Surrogate-model predictions

Within ML-HSE06, a nearest-neighbor pair of a Ni atom at an interstitial site and B on the C site in 3C-SiC is found to have a binding energy with the Fermi level at mid-gap of 1.09 eV.

The Cl_i defect in the first coordination shell of C on the Te sublattice in zinc-blende CdTe (F-43m) was studied in surrogate HSE06, where its binding energy (positive if they attract) (C_Te(0) + Cl_i(+1) → C_Te–Cl_i(+1)) equals 0.93 eV.

A Be_Si substitution paired with interstitial Cu in α-quartz SiO2 was studied in ML-HSE06, where its binding energy of the complex formed via Be_Si(-2) + Cu_i(+1) → Be_Si–Cu_i(-1) equals 3.26 eV.

Within surrogate HSE06, As on O's site next to Zr on Al's site in α-Al2O3 (remark: shallow levels aren't counted) is found to have a 0/-1 ionization level above the VBM of 6.73 eV.

The +4 state of the Zr interstitial in GaN (P63mc) (wurtzite) was studied in surrogate r2SCAN, where its migration barrier equals 1.65 eV.

Within ML-predicted HSE06, interstitial Co next to interstitial Fe in wurtzite ZnO (P63mc) is found to have a pair binding energy at total charge +3 of -0.72 eV.

Within ML-estimated HSE06, one Cu atom in an interstitial position and P at a site normally held by Si side by side in diamond cubic Si (Fd-3m) is found to have a binding energy, neutral complex from neutral partners of 0.45 eV.

Within ML-HSE06, carbon on the gallium site next to a Te_As substitution in zinc-blende GaAs (F-43m) is found to have a binding energy of the pair in charge state 0 of 1.06 eV.

The W-on-Si substitution and one As atom in place of a host O atom side by side in hafnon (HfSiO4) was studied in estimated HSE06, where its binding energy (positive if they attract) (As_O(-1) + W_Si(+2) → As_O–W_Si(+1)) equals 2.41 eV.

The 1NN complex of the Mn_Zr substitutional defect with the Ta_Zr substitutional defect in m-ZrO2 was studied in ML-predicted HSE06, where its binding energy (positive if they attract) (Mn_Zr(-2) + Ta_Zr(+1) → Mn_Zr–Ta_Zr(-1)) equals 0.52 eV.

The first-neighbour pair formed by one Zn atom in place of a host C atom and substitutional Si on the C site in diamond (C) was studied in ML-estimated HSE06, where its binding energy (positive if they attract) (between neutral defects) equals 1.79 eV.

La atom at an interstitial site carrying total charge +3 in GaSb (zinc-blende) was studied in surrogate r2SCAN, where its kinetic barrier to long-range diffusion equals 1.31 eV.

The +2 state of Pd interstitial in rhombohedral LaAlO3 was studied in estimated r2SCAN, where its migration barrier equals 2.59 eV.

Within estimated HSE06, the As monovacancy adjacent to Hf at a site normally held by Ga in CuAu-I ordered InGaAs2 (P-4m2) (an ordered alloy) is found to have a E_B (neutral) of 0.27 eV.

Within ML-HSE06, the Al_B-W_B complex in bulk hexagonal BN is found to have a pair binding energy at total charge 0 of 0.66 eV.

Within ML-HSE06, substitutional N on the O site adjacent to Fe on the Hf sublattice in polar orthorhombic HfO2 (Pca21) is found to have a binding energy (attraction positive) for Fe_Hf(0) + N_O(+4) → Fe_Hf–N_O(+4) of 1.77 eV.